* orthorhombic K3GaBi2 [Ibam, No. 72]: ML-r²SCAN+rVV10 predicted direct band gap 0.46 eV
* orthorhombic Ti2BeZnO6 [Pnma, No. 62]: ML-r²SCAN+U predicted direct band gap 3.26 eV
* AcOF [P21/m]: ML-r2SCAN predicted direct band gap 4.65 eV
* tetragonal ZnF2 [P4_2/mnm, No. 136]: ML-HSE06 predicted direct band gap 6.35 eV